# Learned estimates of DFT results for known or invented materials

Within an ML model of the study of a defect (r²SCAN, against HSE06's band edges), lanthanum at the lutetium position in Lu$_{3}$BiS$_{6}$ (Ia$\bar{3}$) (remark: further charges may be stable) is found to have a defect formation energy E$_{f}$ (E$_{F}$ at midgap, most favorable chemical potentials) of 0.32 eV.